Output of a DFT surrogate (not first-principles results)

| Compound | Space group | Functional | Predicted VBM–CBM gap [eV] |
|---|---|---|---|
| triclinic Ga4Ge4NO2F27 | P1, triclinic | ML-GW (G₀W₀@HSE06) | 7.2 |
| Ga5As3S3 | P-1 | ML-HSE06 | 1.8 |
| SrYb6Si7O24 | P21/m | ML-HSE06 | 4.9 |
| LiBiHgF6 | P3 | ML-HSE06 | 4.7 |
| CuIn2Cl2F15 | P-1 | ML-HSE06 | 2.9 |
| triclinic TiCoAsS5 | P-1, triclinic | ML-GW (G₀W₀@r2SCAN) | 1.0 |
| monoclinic Hg3Mn5Na2I13 | C2/m, monoclinic | ML-HSE06 | 2.6 |
| monoclinic U2Y2CeLaCs6Se12 | C2/c, monoclinic | ML-HSE06 | 1.4 |
| triclinic Ca2Cs3I2Br5 | P1, triclinic | ML-DD-r2SCANH with spin-orbit coupling | 6.7 |
| rhombohedral Bi2HgK2Rb2 | R-3m, rhombohedral | ML-HSE06 | 0.9 |
| rhombohedral BiGdTe3 | R-3m, rhombohedral | ML-G0W0 with spin-orbit coupling | 1.1 |
| Ca2CuH5 | P4/nmm | ML-HSE06 | 1.9 |
| cubic Ca2Sb2Si3O12 | P213, cubic | ML-HSE06 | 4.3 |
| Tl4Mo5Ru3PbO25 | R3 | ML-HSE06 | 1.9 |
| tetragonal MnZn4Se5 | I-4, tetragonal | ML-HSE06 | 2.5 |
| SnAt2 | P63mc | ML-HSE06+D3 | 1.5 |